Estimated by a model fitted to DFT

Na on Si's site next to Re on Si's site in HfSiO4 (I41/amd) was studied in surrogate HSE06, where its fixed-charge binding energy for Na_Si(-3) + Re_Si(+2) → Na_Si–Re_Si(-1) equals 2.07 eV.